Predictions of a model fitted to DFT for real and hypothetical materials

With ML-DFT (r2SCAN), we obtain for CuSnInSe3 [P21/m, #11] an electron DOS effective mass of 0.92 mₑ.
Calculations on Mg3Mn9Se4S8 [Cc, #9] with ML-DFT (r2SCAN) yield an electron DOS effective mass of 2.9 mₑ.